Surrogate-model predictions

HfO2 [Pca21], Al on Hf's site next to interstitial Mn by estimated HSE06 (remark: shallow levels aren't counted) → (3-/4-) level relative to the valence band maximum 5.87 eV
3C-CSi, vacancy-assisted diffusion of substitutional Mn on Si sites, 2+ charge state by ML-predicted HSE06 → migration barrier 6.12 eV
cubic diamond (C), vacancy–Bi defect pair (VC–BiC) by estimated HSE06 → pairing energy (Bi_C′ + Vac_C′′ → (Bi_C-Vac_C)′′′, isolated defects minus complex) 9.63 eV
alpha-Al2O3 [R-3c], H–Cl defect pair (H_i–Cl_i) by ML-estimated HSE06 → pairing energy (Cl_i^•• + H_i^• → (Cl_i-H_i)^•••, isolated defects minus complex) -0.2 eV
wurtzite AlN [P63mc], Ga on Al's site next to interstitial Mn by ML-estimated HSE06 → pairing energy (Ga_Al^× + Mn_i^• → (Ga_Al-Mn_i)^•, isolated defects minus complex) 0.1 eV
diamond-cubic Ge, Zn–Zn defect pair (ZnGe–ZnGe) by ML-estimated HSE06 → pairing energy (Zn_Ge′′ + Zn_Ge′′ → (Zn_Ge-Zn_Ge)′′′′, isolated defects minus complex) -1.45 eV
CuAu-I ordered In0.5Ga0.5As, Sc–S defect pair (ScGa–SAs), alloy in an ordered configuration by estimated HSE06 → pairing energy (n-type limit, EF = Ec, isolated defects minus complex) 0.24 eV
2H-MoS2 [P63/mmc], Al on Mo's site next to a vacancy of S by surrogate HSE06 → pairing energy (EF = Ev + Eg/2, isolated defects minus complex) 0.58 eV
sinoite (N2OSi2), Cr–N defect pair (Cr_i–N_O) by ML-estimated HSE06 → pairing energy (N_O′ + Cr_i^× → (N_O-Cr_i)′, isolated defects minus complex) 0.51 eV
diamond cubic Si [Fd-3m], B on Si's site next to interstitial vanadium (V, which isn't a vacancy) by ML-estimated HSE06 → pairing energy (neutral defects, isolated defects minus complex) 1.54 eV